Calculated results with some random noise added

| Compound | Space group | System | Theory | Remark | Result |
|---|---|---|---|---|---|
| monoclinic HfO2 | P21/c | Mg at a site normally held by Hf in the first coordination shell of the H_i defect | approximate HSE06 | - | binding energy evaluated at the conduction band's bottom 0.14 eV |
| β-Ga2O3 | - | complex of one Sn atom in place of a host Ga atom and the C-on-O substitution at nearest-neighbour separation | approximate HSE06 | C_O–Sn_Ga(+5) may not be converged | binding energy of the pair in charge state +5 -1.24 eV |
| 4H-SiC | P63mc | Si_C-N_i pair | approximate HSE06 | Si_C–N_i(+3) can rearrange into a lower defect; Si_C–N_i can rearrange into a lower defect; N_i can rearrange into a lower defect | equilibrium binding energy at the valence band's top 2.67 eV |
| silicon | - | nearest-neighbor pair of S substituting for Si and an As_Si substitution | approximate HSE06 | - | energy gain upon As_Si(+1) + S_Si(0) + e⁻ → As_Si–S_Si(0) 1.49 eV |
| θ-Al2O3 | - | single N atom replacing O directly beside substitutional Mg on the Al site | approximate HSE06 | - | +1/0 transition level relative to the CBM (downward) 4.66 eV |
| hexagonal BN | - | C_N-Mg_B complex | approximate HSE06 | - | Fermi-level-dependent binding energy at the valence band's top 0.7 eV |
| hexagonal GaN | - | first-neighbour pair formed by B substituting for Ga and an extra N atom between lattice sites | approximate HSE06 | - | fixed-charge binding energy for B_Ga(0) + N_i(+1) → B_Ga–N_i(+1) 0.48 eV |
| 2H-AlN | - | complex of a C atom occupying a N site and Ti replacing an Al atom | approximate HSE06 | C_N–Ti_Al(+4) may not be converged | transition level above valence band (+4/+1) -0.76 eV |
| Si3N4 | P63/m | As migration by the interstitial mechanism, β-phase, charge -1 | approximate HSE06 | - | migration enthalpy (along [0 0 1]) 0.24 eV |
| monoclinic ZrO2 | - | Al atom occupying a Zr site next to C substituting for O | approximate HSE06 | the host may rearrange around Al_Zr–C_O(+5); Al_Zr–C_O(+5) may not be converged; the host may rearrange around Al_Zr(+1); C_O(+6) may not be converged | binding energy when E_F lies at the host's own trapped hole's level 1.47 eV |
| bixbyite Y₂O₃ | Ia-3, cubic | interstitial vanadium diffusion, doubly positive, unpaired electrons: 3 | approximate r2SCAN | - | migration barrier (in all three dimensions) 2.44 eV |
| Hf0.5Zr0.5O2 in hafnia's polar orthorhombic form, with Hf and Zr in alternate (001) planes | - | single Sc atom replacing Hf in the first coordination shell of the Ti-on-Hf substitution | approximate HSE06 | - | energy released by the reaction Sc_Hf(0) + Ti_Hf(0) → Sc_Hf–Ti_Hf(0) -0.17 eV |